- hexagonal MoSi₂O₇(101̄2) surface in P6₃/mmc: ML-r²SCAN+rVV10 valence band maximum below the vacuum level 7.85 eV
- orthorhombic Na₂CuP(210) surface in Pnma: ML-r2SCAN valence band maximum below the vacuum level 3.27 eV
- trigonal FrBe₂SbF₈(101̄0) surface in P3̄: ML-r²SCAN+rVV10 valence band maximum below the vacuum level 7.23 eV
- Sr3Nb2O8 in R-3m, (01-15) surface: ML-r²SCAN+rVV10 valence band maximum below the vacuum level 6.46 eV
- monoclinic Na₄CoGe₂PbBr₄Cl₈(100) surface in P2₁/c: ML-r²SCAN+rVV10 valence band maximum below the vacuum level 6.31 eV
- triclinic NaYTe₂(001) surface in P1: ML-r²SCAN+rVV10 valence band maximum below the vacuum level 4.25 eV
- monoclinic CdHfO₂(OH)₂(001) surface in P2₁/c: ML-r²SCAN+rVV10 valence band maximum below the vacuum level 6.36 eV
- rhombohedral RbNdS₂(101̄4) surface in R3̄m: ML-r²SCAN+rVV10 (remark: 4f levels left out) valence band maximum below the vacuum level 4.78 eV
- triclinic K₈Ag₈Bi₇InCl₄₀(101) surface in P1̄: ML-r2SCAN valence band maximum below the vacuum level 6.35 eV
- monoclinic HgMo₂SbO₉(010) surface in C2/c: ML-r²SCAN+rVV10 valence band maximum below the vacuum level 7.34 eV
- Cs3CaCd2F9 in P-3m1, (10-13) surface: ML-r2SCAN valence band maximum below the vacuum level 7.04 eV
- Rb2Pb2Se3 in C2/c, (110) surface: ML-r2SCAN valence band maximum below the vacuum level 3.86 eV
- monoclinic Ca₂ScMoO₆(111) surface in P2₁/c: ML-r²SCAN+U+rVV10 valence band maximum below the vacuum level 4.45 eV
- triclinic MgCoAs₂O₇(110) surface in P1: ML-r²SCAN+U valence band maximum below the vacuum level 7.12 eV
- monoclinic RbPaGeO₅(131̄) surface in C2/c: ML-r2SCAN valence band maximum below the vacuum level 5.61 eV
- orthorhombic MgGa₂SiAs₄(010) surface in P222₁: ML-r²SCAN+rVV10 valence band maximum below the vacuum level 5.27 eV
- Ni2Bi5Pb3Cl5O10 in Cm, (100) surface: ML-r²SCAN+rVV10 valence band maximum below the vacuum level 5.89 eV
- monoclinic Zn₂MnSiO₆(001) surface in P2₁: ML-r²SCAN+U valence band maximum below the vacuum level 6.90 eV
- trigonal Np₂H₂SeS(011̄3) surface in P3̄m1: ML-r2SCAN valence band maximum below the vacuum level 3.71 eV
- orthorhombic MgScTiN₃(010) surface in Imm2: ML-r2SCAN valence band maximum below the vacuum level 4.06 eV
- orthorhombic Cs₄Sr₂SnSb₄(010) surface in Cmc2₁: ML-r²SCAN+rVV10 valence band maximum below the vacuum level 2.23 eV
- Al2RuVO6 in R32, (11-20) surface: ML-r²SCAN+U valence band maximum below the vacuum level 5.24 eV
- tetragonal SrNd₂CuO₅(101) surface in P4/mbm: ML-r2SCAN (remark: 4f levels left out) valence band maximum below the vacuum level 4.01 eV
- HfW2O8 in P2/c, (010) surface: ML-r2SCAN valence band maximum below the vacuum level 9.07 eV
- monoclinic Tl₂HfTeS₂(001) surface in P2₁/m: ML-r²SCAN+rVV10 valence band maximum below the vacuum level 4.16 eV
- trigonal Ga₄Si₄C₇(0001) surface in P3̄m1: ML-r2SCAN valence band maximum below the vacuum level 3.74 eV
- rhombohedral AgInO₂(0001) surface in R3̄m: ML-r2SCAN valence band maximum below the vacuum level 4.47 eV
- Cu2GaAlO4 in Pmn21, (110) surface: ML-r²SCAN+rVV10 valence band maximum below the vacuum level 4.97 eV
- ZnInAsSe in I4/mmm, (001) surface: ML-r²SCAN+rVV10 valence band maximum below the vacuum level 5.13 eV
- rhombohedral KGe₇P₁₅(112̄0) surface in R3m: ML-r²SCAN+rVV10 valence band maximum below the vacuum level 4.78 eV
- monoclinic Ti₁₆O₃₁(110) surface in Cm: ML-r2SCAN valence band maximum below the vacuum level 4.66 eV
- orthorhombic Cs₂Sr₂ZrTi₂O₈F₂(100) surface in Fmm2: ML-r²SCAN+rVV10 valence band maximum below the vacuum level 2.67 eV